Estimates, from a fitted model

# ML-estimated band gap [eV]; ML-estimated volume per atom [Å^3]; ML-estimated ε_0
Ge0.04Te0.95Pb0.96Se0.05 = 0.31 33 386
Ga2HgSe3.88Te0.12 = 1.87 25 12.6
Pt2NiMnO4 = 1.05 11.2 12.5
dysprosium(III) selenide = 1.82 25 18.2
H9CrO3N3 = 3.32 8.5 5.1
Rb2Zn6Te7 = 2.09 31 10.2
Sr2SbN3 = 1.82 17.0 15.2
GeH2CI1.5Br0.5 = 2.64 23 5.3
Li2ZnSnTe4 (Pc) = 1.10 30 9.8
SnTiRu2 = 0.12 15.1 48.0
Li2PdSe10 = 1.23 24 14.3
NaZn1.7Mn0.3GaO4 = 3.04 12.9 8.4
Li2BeGeS4 = 3.49 18.3 7.5
BaCu2O3 = 1.14 14.8 12.3
Cd0.93Zn0.07Te0.96Se0.04 = 1.51 33 10.3
Cs2K2In2PdBr14 = 1.88 35 6.7